## LaRh3Sn2 (space group P6mm)
ML-DFT-r2SCAN results
imaginary dielectric function ε_2 (interband only) at 0.5 eV: 31.6

## cubic AlSb(110) grown on cubic PbTe(100)
ML-r²SCAN+rVV10 with HSE06 band edges results
conduction band offset ΔE_c (positive if lower in PbTe): 1.39 eV